ML-RPBE predicts that the (112) surface of Sn2InP3 [P-4m2] has a DFT-RPBE adsorption energy E_ads of Cl of -0.55 eV.
an ML model of the study of adsorption in HSE06+D4 (starting from r2SCAN's structures) gives a (100)-oriented surface of C6H4N6 [P21/c] an oxygen adsorption energy E_ads at the HSE06-D4 level of 2.25 eV.
an ML model of the study of adsorption in HSE06+D4 (starting from r2SCAN's structures) gives a (112)-oriented surface of Na2UHfO6 [P42/m] a nitrogen adsorption energy E_ads at the HSE06-D4 level of 2.33 eV.
ML-RPBE predicts that a (310)-oriented surface of V3PdN [Pm-3m] has a DFT-RPBE adsorption energy E_ads of H of -0.66 eV.